All results below come from a machine-learned surrogate that estimates what the named method would give; none is a calculation or measurement. Some random noise has been added.

Going by ML-predicted r2SCAN, the segregation energy (energy change on moving the dopant from inside the semiconductor to its most stable interface site) for a single Co interstitial at the buried interface of Ti2In5-covered Si(111) (remark: an idealized interface) should be -1.84 eV.
Evaluating the relaxed work of adhesion for the La(111)/B-ended CuAl2-type Ta2B(001) interface after the addition of an amount of O equivalent to 1.75 ML (remark: not checked against measurements) with ML-predicted r2SCAN gives 1.92 J/m2.
Density functional theory with ML-predicted HSE06 puts the binding energy (cost of moving the two defects far apart, all species neutral) for zircon, ZrSiO4 with the Ru_i defect sitting right next to an extra Cl atom between lattice sites at about 4.4 eV.
Estimated segregation energy per dopant atom for substitutional C on the Si site sitting between the WSi2 film and the SiGe(110) surface (remark: an idealized interface) (ML-predicted r2SCAN): -1.31 eV.
Applied to silicon containing the C_i defect attached to a cluster of two In substituted next to a vacancy, ML-predicted HSE06 gives the attachment energy (one extra neutral interstitial joining a neutral cluster, positive if bound) as about 4.54 eV.
ML-predicted HSE06 predicts the trapping energy (energy released when the neutral cluster binds one more neutral interstitial) for a single Al interstitial bound to a vacancy with four Te on neighbouring lattice sites in Ge (Fd-3m) to be about 1.55 eV.
The ML-predicted r2SCAN functional places the interfacial segregation energy (energy at the preferred interface site, taking the semiconductor interior as zero) for the Nb3Ge/Ge(110) interface with substitutional Bi (remark: an idealized interface) at -1.3 eV.
Method: ML-predicted HSE06; property: complex binding energy (sum of the two neutral formation energies minus that of the neutral pair); structure: a pair of adjacent defects in Si comprising the Zn interstitial and the S interstitial; value: 1.1 eV.
Estimated complex binding energy (sum of the two neutral formation energies minus that of the neutral pair) for a single O adatom and an extra Li atom on the monolayer on neighbouring sites in monolayer MoSe2 (ML-predicted HSE06): 1.78 eV.
ML-predicted HSE06 complex binding energy (sum of the two neutral formation energies minus that of the neutral pair) for a pair of adjacent defects in silicon comprising O at a site normally held by Si and Be on a host lattice site: 2.0 eV.
Result for a single B interstitial in the interfacial region of VGe2/Si(110) (remark: an idealized interface), ML-predicted r2SCAN level, dopant segregation energy (best interface site relative to the semiconductor interior, negative if the interface is preferred): -3.5 eV.
For reference, the ML-predicted HSE06 pair binding energy (neutral charge states, negative if unbound) for a complex of interstitial Li and the Si-on-O substitution at nearest-neighbour separation in SnO2 (P42/mnm) is 0.0 eV.
